Surrogate-model predictions

Calculations on the antimony-potassium pair (Sb(Si)–K(i)) in diamond cubic Si with estimated HSE06 hybrid DFT yield a binding energy (positive if they attract) (Sb_Si(+1) + K_i(+1) → Sb_Si–K_i(+2)) of -0.35 eV. Calculations on the yttrium-zirconium pair (Y(Zr)–Zr(i)) in baddeleyite (ZrO2) with estimated HSE06 hybrid DFT yield a binding energy (positive if they attract) (Fermi level at the host's own trapped hole's level) of 0.78 eV. Calculations on the aluminum-gold pair (Al(Si)–Au(Si)) in 4H-SiC in P6_3mc with ML-HSE06 hybrid DFT yield a binding energy (positive if they attract) (between neutral defects) of 0.49 eV. With ML-HSE06 hybrid DFT, we obtain for the aluminum-vacancy pair (Al(Hf)–V(Hf)) in monoclinic HfO2 in P2_1/c a binding energy (positive if they attract) (Al_Hf(-1) + v_Hf(-2) → Al_Hf–v_Hf(-3)) of 0.76 eV. Calculations on the carbon-gallium pair (C(O)–Ga(Al)) in theta-Al2O3 with ML-estimated HSE06 hybrid DFT (remark: shallow levels aren't counted) yield a transition level above valence band (+4/+3) of 1.32 eV. Calculations on the bromine-magnesium pair (Br(N)–Mg(Ga)) in α-GaN with ML-HSE06 hybrid DFT yield a binding energy (positive if they attract) (Br_N(+2) + Mg_Ga(-1) → Br_N–Mg_Ga(+1)) of 1.34 eV.